Within ML-RPBE, GaInCdTe4(110) (I-4, tetragonal) is found to have a hydrogen adsorption energy calculated with the RPBE functional of 0.58 eV.
the Si1−xGex (x = 0.84375)/Al0.5625Ga0.4375As0.4375Sb0.5625 heterojunction (substrate: InP(001)) was studied in ML-HSE06+SOC (remark: this method failed a lab check), where its conduction band offset ΔEc (positive if lower in Si0.15625Ge0.84375) equals 0.72 eV.
Within ML-r2SCAN meta-GGA, Ga2Sc8Ge(20-1) (C2/m, monoclinic) is found to have a work function of 3.36 eV.
Within ML-r2SCAN meta-GGA, Ag2Al2SeS3 (C2) is found to have a clamped-ion dielectric permittivity ε(∞) of 5.44.